Approximate values from a learned model for materials that may not exist (not calculations):

ML-r2SCAN predicts that CaTi₂Si₂Bi₂Rh (space group P6̄m2, no. 187) has an imaginary dielectric function ε2 (interband only) at 1.25 eV of 22.3. ML-r2SCAN predicts that InAl2N3 (space group I-42m) (at 300 K) has a volumetric heat capacity at constant volume of 2.29 MJ/(m³ K). ML-r2SCAN+rVV10 predicts that Na(110) on WO3(−101) (monoclinic tungsten trioxide structure) (remark: this method failed a lab check) has a contact angle of 5 deg. ML-r2SCAN+rVV10 predicts that Ba₄Te₃Se (space group P2/c, no. 13) has a rate of change of the band gap with pressure of -59 meV/GPa. ML-r2SCAN predicts that AgSi2AcO6 (space group C2/c) has a C44 of 33.6 GPa. ML-HSE06 predicts that BaZrCl₆ (space group R3̄, no. 148) has an electronic polarizability αe of 23.0 Å³ per formula unit. ML-r2SCAN+rVV10 predicts that MgGeTe₂ (space group R3̄m, no. 166) has an estimated bandgap volume deformation potential αV of 1.52 eV. ML-r2SCAN predicts that InTc₃SnW₁₂Au₂ (space group P3̄m1, no. 164) has a smallest principal Drude plasma energy ħω_p of 1.79 eV.